Machine-learning estimates, not calculations

At the surrogate r²SCAN+rVV10 level, cubic TaN(100) on a hexagonal Tc(10-11) substrate shows a work of interfacial separation of 4.23 J/m2.
At the surrogate r²SCAN+rVV10 level, hexagonal Dy(0001) on a cubic V3Si(111) substrate shows a work of interfacial separation of 3.3 J/m2.